| compound | space group | theory | distance to the next valence band [eV] |
|---|---|---|---|
| KMgAlH₆ | C2 | ML-r²SCAN | 0.530 |
| Na4Sc3AlSe8 | R-3m | ML-r²SCAN | 0.001 |